Within ML-r²SCAN, orthorhombic SrAl$_2$Se$_2$S$_2$ in Cccm is found to have an E$_{ZPE}$ of 40.3 meV atom⁻¹.

triclinic Cs$_3$Tm$_3$Si$_3$Se$_2$S$_{12}$ in P$\bar{1}$ was studied in ML-r2SCAN+rVV10, where its E$_{ZPE}$ equals 39.5 meV atom⁻¹.

Within ML-r²SCAN, hexagonal Na$_2$HfF$_6$ (sodium hafnium fluoride) in P$\bar{6}$2m is found to have an E$_{ZPE}$ of 49.9 meV atom⁻¹.

Within ML-r²SCAN, monoclinic Mg$_2$Si$_2$AsN$_3$ in C2/m is found to have an E$_{ZPE}$ of 81 meV atom⁻¹.

Within ML-r²SCAN, Ba2CaH6 in P4/mbm is found to have an E$_{ZPE}$ of 106 meV atom⁻¹.

Within ML-r2SCAN+rVV10, orthorhombic Rb$_2$CaCdP$_2$ (rubidium calcium cadmium phosphide) in Ibam is found to have an E$_{ZPE}$ of 25.8 meV atom⁻¹.

Within ML-r²SCAN, BaAlSiN3 in P1 is found to have an E$_{ZPE}$ of 84 meV atom⁻¹.

monoclinic ordered Ca$_{0.75}$Sr$_{0.25}$MgF$_4$ in Cm was studied in ML-r²SCAN, where its E$_{ZPE}$ equals 52.6 meV atom⁻¹.

monoclinic Zr$_8$Sc$_2$Cu$_4$GeAs$_{20}$ in Cm was studied in ML-r²SCAN, where its E$_{ZPE}$ equals 30.4 meV atom⁻¹.

Within ML-r²SCAN, cubic Y$_6$Tc$_2$Ni$_2$N$_2$O in Fm$\bar{3}$m is found to have an E$_{ZPE}$ of 38.5 meV atom⁻¹.

Within ML-r2SCAN+rVV10, tetragonal ZrOS in P4/nmm is found to have an E$_{ZPE}$ of 58.5 meV atom⁻¹.

monoclinic LiInGe$_3$SbTe$_6$ in P2$_1$ was studied in ML-r2SCAN+rVV10, where its E$_{ZPE}$ equals 19.9 meV atom⁻¹.